Approximate values: calculated results with some random noise added.

Within approximate r2SCAN, the metastable transition level above valence band (-2/-3) for the C–F complex (C<sub>Si</sub>–F<sub>C</sub>) in 4H-SiC comes to 2.31 eV.
The table lists the approximate HSE06 metastable transition level above valence band (0/-1) for the N–Si complex (N<sub>O</sub>–Si<sub>La</sub>) in hexagonal La<sub>2</sub>O<sub>3</sub> (P-3m1, trigonal) as 4.7 eV.
In the case of the P–vacancy complex (P<sub>Si</sub>–V<sub>O</sub>) in hafnon (HfSiO<sub>4</sub>), the metastable transition level above valence band (-1/-2) from approximate r2SCAN is about 5.12 eV.
We report the approximate HSE06 metastable transition level above valence band (+1/0) for the S–Y complex (S<sub>O</sub>–Y<sub>Hf</sub>) in monoclinic HfO<sub>2</sub> (P2<sub>1</sub>/c, monoclinic) (remark: a level of S_O–Y_Hf may be missing) as about 3.1 eV.
For the metastable transition level above valence band (+1/0) for the Ge–Hf complex (Ge<sub>Al</sub>–Hf<sub>Al</sub>) in alpha-Al<sub>2</sub>O<sub>3</sub> (R-3c, rhombohedral), the approximate HSE06 value is 4.31 eV.
Within the approximate HSE06 approximation, the metastable transition level above valence band (-1/-2) for the N–N complex (N<sub>O</sub>–N<sub>O</sub>) in anatase TiO<sub>2</sub> (I4<sub>1</sub>/amd, tetragonal) (remark: a level of N_O–N_O may be missing) takes the value 1.7 eV.
Checked the approximate HSE06 metastable transition level above valence band (+3/+2) for the C–Zr complex (C<sub>O</sub>–Zr<sub>Hf</sub>) in o-HfO<sub>2</sub> (Pca2<sub>1</sub>, orthorhombic) and got about 2.89 eV.
Approximate r2SCAN puts the metastable transition level above valence band (+2/+1) for N vacancy in β-Si3N4 (P63/m) at -0.54 eV.
The approximate r2SCAN prediction for the metastable transition level above valence band (0/-1) of the F–H complex (F<sub>O</sub>–H<sub>i</sub>) in HfO<sub>2</sub> (Pca2<sub>1</sub>, orthorhombic) is 4.7 eV.
We report the approximate r2SCAN metastable transition level above valence band (+2/+1) for the N–N complex (N<sub>O</sub>–N<sub>O</sub>) in ZrSiO<sub>4</sub> (I4<sub>1</sub>/amd, tetragonal) as about 1.2 eV.
With exchange and correlation described by approximate r2SCAN, the metastable transition level above valence band (+3/+2) for Si on Zn's site next to a vacancy of O in wurtzite ZnO (P63mc) is about -0.07 eV.
The table lists the approximate r2SCAN metastable transition level above valence band (0/-1) for Si on N's site next to interstitial H in beta-Si3N4 (P63/m) as 4.7 eV.
For the N–Sc complex (N<sub>O</sub>–Sc<sub>Zr</sub>) in monoclinic ZrO<sub>2</sub> (P2<sub>1</sub>/c, monoclinic), the approximate r2SCAN metastable transition level above valence band (-1/-2) is 1.47 eV.
We report the approximate r2SCAN metastable transition level above valence band (+2/+1) for the C–Li complex (C<sub>N</sub>–Li<sub>Ga</sub>) in wurtzite GaN (remark: C_N–Li_Ga can rearrange into a lower defect) as about 0.76 eV.
With exchange and correlation described by approximate r2SCAN, the metastable transition level above valence band (+1/0) for the S–Ti complex (S<sub>O</sub>–Ti<sub>Hf</sub>) in baddeleyite-type HfO<sub>2</sub> is 1.13 eV.
The approximate HSE06 metastable transition level above valence band (-1/-2) for the vacancy–vacancy complex (V<sub>O</sub>–V<sub>Zr</sub>) in ZrHfO<sub>4</sub> (Pc, monoclinic, an ordered alloy) is about 1.41 eV.
